These calculated values have been blurred a little, so none is exact

At the approximate DFT-HSE06 level, a C substitutional on N adjacent to a vacant N site in disilicon dinitride oxide [Cmc2₁, No. 36] (remark: C_N–v_N can rearrange into a lower defect; v_N(0) can rearrange into a lower defect; v_N can rearrange into a lower defect) shows a pairing energy for C_N⁻¹ + Va_N⁰ -> (C_N–Va_N)⁻¹ (positive = bound) of 0.42 eV.
At the approximate DFT-HSE06 level, a Nb substitutional on Zr adjacent to a native O interstitial in monoclinic zirconia [P2₁/c, No. 14] (remark: Nb_Zr–O_i(-3) is lower with its parts further apart; the host may rearrange around Nb_Zr–O_i(-3)) shows a pairing energy for Nb_Zr⁻¹ + Oᵢ⁻² -> (Nb_Zr–Oᵢ)⁻³ (positive = bound) of -0.16 eV.